Crystal, Functional, Interfacial energy [J/m2]
MoN/O-terminated diamond(111) contact, ML-r2SCAN, -6.41
TiAl/Ga2AsSb(110) contact, ML-r2SCAN, 0.52
ScPd2Ga/6H-SiC(000-1) contact, ML-r2SCAN, 1.43
HfOs/GaAs(110) contact, ML-r2SCAN, 1.00
Ti5Si3 on ZnSe(001), ML-r2SCAN, 0.39
Hf2Si/diamond(100) contact, ML-r2SCAN, 3.58
Pt3In/Ge(100) contact, ML-r2SCAN, -0.21
"Hf5Si3/Si(111) contact, with interfacial Pt", ML-r2SCAN, 0.37
TiB2/In2AsP(001) contact, ML-r2SCAN, 1.99
YZn on GaN(0001), ML-r2SCAN, 0.15
V3Pt/4H-SiC(000-1) contact, ML-r2SCAN, 1.75
LaIr5/AlN(0001) contact, ML-r2SCAN, 1.13
YH2/CdS(0001) contact, ML-r2SCAN, -1.88
Zr2Ag/ZnO(10-10) contact, ML-r2SCAN, -3.83
YZn3/AlGaN2(0001) contact, ML-r2SCAN, 0.68
VP/InGaP2(110) contact, ML-r2SCAN, 1.44
TiRh3/InGaP2(001) contact, ML-r2SCAN, -0.26
Au2Ga on InAs(001), ML-r2SCAN, 0.41
Cr/GaP(100) contact, ML-r2SCAN, 1.23
Nb/GaSb(100) contact, ML-r2SCAN, 0.48
Ni2In3/H-terminated diamond(100) contact, ML-r2SCAN, 1.09
Er/GaN(10-10) contact, ML-r2SCAN, -3.09
PdGa5 on Si(111), ML-r2SCAN, 0.50
PtGe/ZnSe(110) contact, ML-r2SCAN, 1.09
MgAu/Si(100) contact, ML-r2SCAN, 0.96
Y/H-terminated diamond(110) contact, ML-r2SCAN, 0.04
Mo3P/Si(111) contact, ML-r2SCAN, 0.88
TiIr3/InGaP2(001) contact, ML-r2SCAN, 0.41
Hf2Pd/Ga2AsP(110) contact, ML-r2SCAN, 0.23
GdSi/AlN(000-1) contact, ML-r2SCAN, 1.76
Ca5Sb3/β-Ga2O3(-201) contact, ML-r2SCAN, -2.68
PdSn3/O-terminated diamond(110) contact, ML-r2SCAN, 0.94